ML-r2SCAN+rVV10 predicts that a film of gold(I) bromide (001) on yttrium scandate (001) (remark: this method failed a lab check) has an ideal work of separation (W_sep) of 0.3 J/m².

ML-r2SCAN+rVV10 gives Pm-3m PdCu3(100) on I-42d CuGaSe2(101) (remark: this method failed a lab check) an ideal work of separation (W_sep) of 1.6 J/m².

ML-r2SCAN+rVV10 predicts that a film of Rb2PtS2(011) on iron diarsenide (010) (remark: this method failed a lab check) has an ideal work of separation (W_sep) of 0.4 J/m².

ML-r2SCAN+rVV10 predicts that a film of TlAgTe(101) on zinc tin antimonide (101) (remark: this method failed a lab check) has an ideal work of separation (W_sep) of 0.6 J/m².

ML-r2SCAN+rVV10 gives a film of tungsten carbide (10-10) on Si4As2Bi7(0001) (R-3m) (remark: this method failed a lab check) an ideal work of separation (W_sep) of 1.2 J/m².

ML-r2SCAN+rVV10 predicts that a film of lithium phosphate (110) on magnesium silicon nitride (120), fit 2 (remark: this method failed a lab check) has an ideal work of separation (W_sep) of 1.4 J/m².

ML-r2SCAN+rVV10 predicts that a film of Fe3Al2Si4(010) on magnesium cyanamide (11-20), fit 2 (remark: this method failed a lab check) has an ideal work of separation (W_sep) of 1.1 J/m².

ML-r2SCAN+rVV10 predicts that a film of bismuth(0001) on ditantalum nitride (0001) (remark: this method failed a lab check) has an ideal work of separation (W_sep) of 2.0 J/m².

ML-r2SCAN+rVV10 predicts that a film of iron palladium (001) on molybdenum diselenide (0001) (remark: this method failed a lab check) has an ideal work of separation (W_sep) of 1.3 J/m².

ML-r2SCAN+rVV10 gives a film of aluminum(111) on cesium germanium iodide (11-20) (remark: this method failed a lab check) an ideal work of separation (W_sep) of 0.3 J/m².

ML-r2SCAN+rVV10 predicts that a film of cobalt aluminide (100) on zirconium dodecaboride (100) (remark: this method failed a lab check) has an ideal work of separation (W_sep) of 5.7 J/m².

ML-r2SCAN+rVV10 gives P4132 Mo3Al2C(110) on P-3m1 MgI2(0001) (remark: this method failed a lab check) an ideal work of separation (W_sep) of 0.4 J/m².